Surrogate-model predictions

Q: What does ML-estimated r2SCAN+rVV10 give for a TaSb₂(10-1) [C2/m]/RbLaO₂(0001) [R-3m] junction (remark: this method failed a lab check: work of separation)?
A: The ideal work of separation (W_sep) is 0.44 J/m^2.